Al3AgAsPSe2 [Cmc21] by ML-HSE06+D3 => estimated E_gap 2.29 eV
B31 rhodium silicide by ML-r2SCAN, quasi-harmonic to first order => α_V/3 at 300 K (r2SCAN) 8.5 ×10⁻⁶ K⁻¹
Fe3GaAlGe [Pm] by ML-DFT (PBEsol) => estimated E_gap 0.00 eV
Al3Be on amorphous SiO2 by ML-DFT (r2SCAN) (remark: a learned potential made the glass; this method failed a lab check) => WF_eff 3.84 eV
lithium niobate [R3c] by ML-DFT (r2SCAN) => conduction-band effective mass 1.99 m_0
a-Al14.5La13.7Zn6.4Si5.6O59.8 by ML-r2SCAN+rVV10 (remark: a learned potential made the glass) => mass density 4.66 g/cc
(B,Ga)O_x-inserted amorphous SiO2/HfO2 (inserted cations: 75% B, 25% Ga) by ML-DFT (r2SCAN) (remark: a learned potential made the glass; this method failed a lab check; the HfO2 is largely crystalline) => ΔVt -0.067 V
(NOF2)(BF4) [C2] by ML-r2SCAN+rVV10 => shear modulus 6.8 GPa
ScAuSn [F-43m] by ML-DFT (r2SCAN) (remark: without LO-TO splitting) => maximum zone-center phonon frequency (no LO-TO splitting) 203 cm⁻¹
a-GeSiAsS (atomic ratio Ge:Si:As:S = 20:7:27:46) by an ML model of a learned potential => mass density 3.13 g/cc
amorphous Ti56Hf22Te16Ta6 oxide by ML-r2SCAN+rVV10 (remark: a learned potential made the glass) => Young modulus 105 GPa
tetragonal CuAl2(110) with a monoclinic In2Ge2O7(010) overlayer by ML-r2SCAN+rVV10 (remark: this method failed a lab check) => work of separation 2.48 J m⁻²
strontium magnesium pyrophosphate [P21/c], T = 300 K by ML-DFT (r2SCAN) => κ_L (isotopically pure) 2.25 W/m-K
yttrium borate [P321], T = 300 K by ML-DFT (r2SCAN) => κ_L (isotopically pure) 3.09 W/m-K
cubic GaAs(110) on a rhombohedral B(01-12) substrate by ML-r2SCAN+rVV10 with HSE06 band edges => valence band offset (film relative to the substrate) -0.18 eV
R-3 MgPSe3(0001) on P-4m2 HgCdTe2(001) [zincblende (100)] by ML-r2SCAN+rVV10 (remark: this method failed a lab check) => work of separation 0.22 J m⁻²